* Cr$_2$MgBaO$_8$ in R-3, no. 148, at a temperature of 300 K: ML-r²SCAN κ$_L$ (isotopically pure) 2.1 W/(m·K)
* AuPb$_2$/6H-SiC(000-1) metal-semiconductor junction: ML-r²SCAN energy per unit interface area 1.7 J m⁻²
* amorphous Ti$_{54}$Ta$_{39}$B$_7$: ML-r²SCAN (remark: a learned potential made the glass) mass density 9.5 g/cm³
* amorphous Hf$_{0.76}$Ge$_{0.24}$O$_{1.854}$N$_{0.098}$: ML-r²SCAN+rVV10 (remark: a learned potential made the glass) formation energy relative to the pure elements -3.2 eV/atom
* Mg$_2$As$_2$O$_7$ in C2/m, no. 12: ML-r²SCAN+U elastic shear modulus 57 GPa
* amorphous Si64La33Ti3 oxide: an ML model of a learned potential mass density 3.7 g/cm³
* Li6In2GaB3Se4S8 in P21: ML-r²SCAN high-frequency dielectric constant 4.7
* Ir$_6$Zr$_3$Ce$_6$O$_{26}$ in P6$_3$mc, no. 186, neutral vacant Ce site, μ_Ce at the Ce-rich limit: ML-r²SCAN E$_{form}$ 8.0 eV
* 4H-SiC covered by amorphous Si$_{0.7}$Ca$_{0.3}$O$_{1.7}$: ML-r²SCAN with hybrid band edges (remark: a learned potential made the glass; this method failed a lab check) conduction band offset (CBO, barrier for electrons) 2.3 eV
* InSbS$_3$ in Pnma, no. 62, H interstitial defect, defect formation energy minimized over growth conditions: ML-r²SCAN+rVV10 with HSE06 band edges (remark: further charges may be stable) formation energy (E$_F$ = E$_g$/2) 0.7 eV
* Cu$_3$Ta in P-4m2, no. 115, Cu/Ta site exchange, charge: 0: ML-r²SCAN formation energy of a pair of neighbouring anti-site defects 1.3 eV
* Mn$_3$Cu$_2$O$_8$ in C2, no. 5, at a temperature of 300 K: ML-r²SCAN+U κ$_L$ (isotopically pure) 14 W/(m·K)
* BeCu$_2$SiS$_4$ in I-42m, no. 121, N incorporated on the S sublattice: ML-r²SCAN with HSE06 band edges (remark: further charges may be stable) acceptor level (1-/0) above E$_v$ 0.6 eV
* Au(001) on B2O3(01−11) (trigonal boria structure): ML-r²SCAN+rVV10 with HSE06 band edges E$_c$ − E$_F$ at the interface 3.7 eV
* amorphous Si89Sr11 oxide: ML-r²SCAN (remark: a learned potential made the glass) predicted bandgap with tail states 4.5 eV
* TiLaAsO$_6$ in P312, no. 149: ML-r²SCAN, quasi-harmonic to first order mean linear thermal expansion coefficient at 300 K from r2SCAN 5 ppm/°C